1. AgCuZnSnSe4 (I-4, No. 82), Ni_Cu, in the growth that favours it most: ML-r2SCAN+rVV10 with HSE06 band edges (remark: further charges may be stable) defect formation energy at mid-gap 0.50 eV
2. LaCo3BOs(111) surface (C2/m, No. 12): ML-DFT (r2SCAN) meta-GGA (r2SCAN) adsorption energy for *F -2.06 eV